Estimated by a model fitted to DFT

We ran ML-predicted HSE06 on one La atom in place of a host Si atom directly beside F at a site normally held by Si in zinc-blende SiGe (space group F-43m) (an ordered alloy) and found that its binding energy (attraction positive) for F_Si(+2) + La_Si(0) → F_Si–La_Si(+2) is 1.47 eV. We ran estimated HSE06 on migration of interstitial Sn in LaAlO3 (space group R-3c) (rhombohedral, charge 0) and found that its diffusion barrier is 1.03 eV. We ran surrogate HSE06 on Y on Ga's site next to interstitial F in In0.5Ga0.5As, with In and Ga in alternate (001) planes (the real alloy is mostly random) and found that its binding energy for E_F pinned at the conduction band's bottom is 0.43 eV. When molybdenum at a hafnium site beside substitutional boron on the hafnium sublattice in monoclinic HfO2 is calculated with ML-predicted HSE06, the association energy for B_Hf(+1) + Mo_Hf(+2) → B_Hf–Mo_Hf(+3) is 0.22 eV. We ran ML-HSE06 on the Al_Ti-Zn_Sr pair in tetragonal SrTiO3 (space group I4/mcm) and found that its binding energy with pair and constituents neutral is 0.18 eV. When interstitially diffusing C in charge state +4 in bixbyite In2O3 is calculated with ML-predicted r2SCAN, the energy barrier for diffusion (excluding formation) is 1.77 eV. When interstitial F next to interstitial Na in alpha-quartz SiO2 is calculated with surrogate HSE06, the neutral complex dissociation energy is 6.76 eV. We ran ML-estimated HSE06 on Na at an interstitial site directly beside the Mn-on-Al substitution in α-Al2O3 (remark: shallow levels aren't counted) and found that its 0/-1 ionization level above the VBM is 6.8 eV. We ran surrogate HSE06 on a selenium atom occupying a silicon site paired with a Mn_i interstitial in diamond cubic Si (remark: shallow levels aren't counted) and found that its transition level above valence band (+2/+1) is 0.18 eV. When a N vacancy paired with a Be interstitial in wurtzite GaN is calculated with ML-estimated HSE06, the equilibrium binding energy at the valence band's top is -1.34 eV. We ran ML-predicted HSE06 on Ga on Zn's site next to La on Zn's site in wurtzite ZnO and found that its neutral complex dissociation energy is -0.39 eV. When Si on Ga's site next to interstitial vanadium (V, which isn't a vacancy) in β-Ga2O3 (space group C2/m) is calculated with ML-predicted HSE06 hybrid DFT, the association energy (positive = bound) for (Si<sub>Ga</sub>–vanadium<sub>i</sub>) (q = +2) from Si<sub>Ga</sub> (q = +1) + vanadium<sub>i</sub> (q = +1) is -0.38 eV. When tellurium replacing a germanium atom next to an extra, interstitial nickel atom in germanium is calculated with surrogate HSE06, the association energy for Te_Ge(+2) + Ni_i(0) + e⁻ → Te_Ge–Ni_i(+1) is -0.01 eV. When the interstitial N atom with charge -3 in CaF2 (fluorite-type) is calculated with ML-predicted HSE06, the migration energy is 1.64 eV. When mobile interstitial B [+3] in zinc-blende GaP is calculated with surrogate HSE06, the activation energy for migration is 1.12 eV. When a complex of Nb replacing a Hf atom and an Y_Hf substitution in zircon-type HfSiO4 is calculated with estimated HSE06 (remark: shallow levels aren't counted), the energy of the -1/-2 transition above the valence band top is 5.45 eV. We ran ML-HSE06 on interstitially diffusing W carrying total charge +3 in zinc-blende ZnSe and found that its long-range migration barrier is 1.22 eV. We ran ML-estimated HSE06 on interstitial Cl atoms carrying total charge +3 in ZnS (zinc-blende) and found that its migration barrier is 1.38 eV. When bromine replacing a tellurium atom paired with gallium substituting for cadmium in zinc-blende CdTe (space group F-43m) is calculated with ML-HSE06, the complex binding energy, Br_Te(+1) + Ga_Cd(+1) → Br_Te–Ga_Cd(+2) is -0.32 eV. We ran surrogate HSE06 on Ag on Zr's site next to Ge on Zr's site in HfZrO4 (space group Pc) (an ordered alloy) (remark: shallow levels aren't counted) and found that its transition level above valence band (0/-1) is 0.9 eV. We ran ML-estimated r²SCAN on vacancy-assisted diffusion of substitutional vanadium on carbon sites in 3C-SiC (space group F-43m, no. 216) (q=-1) and found that its migration barrier is 4.79 eV. We ran ML-estimated r2SCAN on the +3 state of Cr_int in ZnTe (zinc-blende) and found that its migration enthalpy is 1.16 eV. We ran ML-estimated HSE06 on the first-neighbour pair formed by an extra H atom between lattice sites and the K_i defect in c-BN and found that its binding energy when E_F lies at the conduction band's bottom is 1.52 eV. When a complex of Ta replacing an In atom and Te replacing a P atom in zinc-blende InP is calculated with surrogate HSE06 (remark: shallow levels aren't counted), the +2/+1 level, VBM-referenced is 0.62 eV. When Ta_int in charge state +3 in BAs (space group F-43m) (zinc-blende) is calculated with ML-r2SCAN, the migration barrier is 2.41 eV. When a complex of hafnium substituting for silicon and sodium on the silicon site in β-Si3N4 is calculated with surrogate HSE06, the complex binding energy, Hf_Si(0) + Na_Si(0) → Hf_Si–Na_Si(0) is 0.58 eV. We ran ML-estimated HSE06 on substitutional F on the O site and N at an interstitial site on neighbouring sites in monoclinic ZrO2 (remark: shallow levels aren't counted) and found that its E(+4/+3) − E_VBM is 0.89 eV. We ran estimated r2SCAN on O substituting Mo and migrating via a Mo vacancy in bcc Mo and found that its migration barrier is 1.19 eV. We ran ML-predicted HSE06 on Re on C's site next to interstitial Li in C (space group Fd-3m) and found that its energy gain upon Re_C(0) + Li_i(-1) → Re_C–Li_i(-1) is 3.69 eV. When the V_O-Ni_i pair in hexagonal La2O3 is calculated with ML-HSE06, the Fermi-level-dependent binding energy at the conduction band's bottom is 0.74 eV. We ran ML-predicted HSE06 on the Cd_Ga-Mg_Ga complex in zinc-blende GaAs and found that its binding energy for Cd_Ga(-1) + Mg_Ga(-1) + h⁺ → Cd_Ga–Mg_Ga(-1) is -0.02 eV. When Ge hopping via vacancies in MgO (space group Fm-3m) (rock-salt, on Mg's site, paired with a vacancy of Mg, charge 0) is calculated with surrogate r2SCAN, the rate-limiting migration barrier is 2.65 eV.